Estimates, from a fitted model

Columns: ML-estimated highest phonon frequency [THz]; ML-estimated thermal conductivity [W m⁻¹ K⁻¹]; ML-estimated volume per atom [Å³]
Gd3Mg3Zn4H23, 50.8 2.22 9.57
Ba2NiCrSe6, 8.39 0.60 24.4
CsRuC2, 52.7 5.8 24.3
TbReBrO3, 22.6 2.44 17.15
CuSi2, 12.9 30.1 15.55
NbSb, 6.99 9.7 20.7
Na3VO4, 25.8 2.62 13.60
Nd3TlB, 9.89 7.2 26.5
Na2MnH9, 60.1 2.68 9.71
Pt3SO8, 30.9 8.9 12.02
Cs2Y0.98NaCr0.02Cl6, 8.50 0.81 30.8
Mo0.1Nb0.9Se2, 9.56 3.68 21.3
K2SiWO6, 33.1 2.36 14.32
Ga0.5Cu0.5Se3.5, 8.02 1.67 25.7
RbNi3As3O11, 28.2 3.33 13.06
EuRuIO6, 23.1 2.67 13.95
AgBr3INd3Se3, 6.38 0.61 28.7
MnPS0.95Se2.05, 16.7 5.8 22.7
Cs2Mg2Re2CS9, 26.6 0.97 25.7
CaSnGe3O9 (P-6c2, No. 188), 27.6 3.26 13.63
Ca0.6Mg0.4Zn2B2Te6, 20.0 1.47 27.4
Cd2O, 10.3 13.5 17.17
Cd3O2I2 (C2/c, No. 15), 14.8 1.36 23.4
SmIrPb, 5.27 6.6 22.2